Approximate values from a learned model for real and hypothetical materials

According to ML-r²SCAN+U, triclinic Li₄Ti₃Cu₈P₂O₁₇ in No. 2 has a Θ_D from the first moment of the phonon DOS of 733 K.

At the ML-r2SCAN level, Hf8CrInNi2Pd6 in P3m1 shows an energy by which FM order is favored over the best competing order of -3 meV per magnetic atom.

At the ML-r²SCAN and r²SCAN+rVV10 level, monoclinic SrCa₅S₆ in No. 12 shows a phonon contribution to the static permittivity of 6.2.

At the ML-r²SCAN+U level, Ba9Ni7O21 in R-3c shows a spacing of the two lowest conduction bands in the spin channel of the CBM of 0.00 eV.

According to ML-r2SCAN, Pt6ZnIn in P4bm has a Debye sound velocity v_D of 2.22 km/s.

At the ML-r2SCAN level, orthorhombic Fe₅IrSc₆ in No. 65 shows a transverse speed of sound of 2.52 km/s.

At the ML-r2SCAN level, orthorhombic Pt₅Ga in No. 65 shows a widest gap in the phonon density of states of 0 cm⁻¹.

At the ML-r2SCAN level, triclinic Ba₆Ta₂O₁₁ in No. 1 shows a maximum thickness-shear electromechanical coupling coefficient k² of 0.3 %.

At the ML-r2SCAN level, the (110) surface of monoclinic Sr₅Nb₂O₉(O₂) in No. 15 shows a predicted E_gap at the surface of 1.65 eV.

At the ML-r2SCAN level, hexagonal Er(OH)₃ in No. 176 shows a m*_pol (electron) of 1.01 m_e.

At the ML-r2SCAN level, triclinic Ba₇Lu₄Te₃HO₂₀ in No. 1 shows a bulk modulus of 106 GPa.

According to ML-r2SCAN, hexagonal FeP in No. 187 has a ρλ along the most favorable axis of 38.2 ×10⁻¹⁶ Ω m².

According to ML-r2SCAN, tetragonal LiCdIr₄PdW₅ in No. 123 has a mean interband ε″ (800–2500 nm) of 41.0.

At the ML-r²SCAN+rVV10 level, hexagonal TaB₂ (0001) on half-Heusler LiZnN (110) shows a shortest nearest-neighbour distance across the interface of 2.01 Å.

At the ML-r²SCAN+rVV10 level, cubic Cs₂PbBr₆ in No. 225 (for T = 300 K) shows a median relaxation time τ of the heat carriers of 4.9 ps.

According to ML-r2SCAN, orthorhombic Ca₄RuPt₂ in No. 65 has an interband imaginary permittivity ε″ at 3 eV of 7.74.